Estimates, from a fitted model

For each compound: ML-estimated band gap [electron volts]; ML-estimated formation enthalpy [eV/atom]; ML-estimated bulk modulus [GPa]; ML-estimated thermal conductivity [W/(cm K)]; ML-estimated modulus of elasticity [gigapascals]
BeAg2SiS4: 3.54, -0.68, 77, 0.0075, 68
Mg16.5Mn16.5Si16O64 (P1, #1): 5.30, -2.9, 130, 0.0317, 151
Na3ErSn3Li2O10: 4.32, -2.3, 100, 0.0197, 137
CsK2Sb2Te8: 0.95, -0.53, 15, 0.0053, 19.1
Cu1.97Zn0.784Cd0.196Ge0.09Si0.93Se4: 2.00, -0.50, 73, 0.0153, 73
Ag4Ge3B6O17: 3.53, -2.0, 100, 0.0264, 111
H5PbC2SIO0.2N5.8: 2.69, 0.01, 17, 0.0116, 18.9
Sc5OCl8: 0.85, -2.4, 40, 0.0125, 52
CsYb2Ag3Te5: 0.85, -0.9, 32, 0.0051, 37.2
Rb3As2Cl9: 2.90, -1.4, 14, 0.0057, 20.2
LuSe4P: 1.93, -0.9, 34, 0.0212, 40.9
WO2.74F0.26: 3.29, -2.2, 120, 0.0438, 168
Hg0.2Pb0.8Se: 0.41, -0.42, 51, 0.0065, 57
N2ClO8F3: 4.63, -0.27, 11, 0.0135, 14.0
K2InSiSbAs2: 1.22, -0.43, 26, 0.0112, 36.3
Ge2Sb1.8Se3Te2Yb0.2: 0.73, -0.31, 40, 0.0055, 46.8
ZrCo0.6Ni0.4Sb: 0.54, -0.80, 130, 0.111, 193
Cs6Ta4S25: 2.12, -0.9, 16, 0.0080, 24.2
BeGeAs2 (I-42d): 1.44, -0.21, 78, 0.362, 128
Sr0.3Ca0.7Cr2O4: 2.72, -2.7, 170, 0.0388, 237
Rb3LiSi3Se8: 2.82, -1.0, 16, 0.0067, 21.7
Ca3BCBr2N: 2.88, -1.4, 43, 0.0257, 55
Al2Ag2Bi2Se3Br8: 1.89, -0.8, 20, 0.00326, 21.7
Cu0.892Ga5.503P5.7038Se1.9013: 1.57, -0.53, 76, 0.0415, 104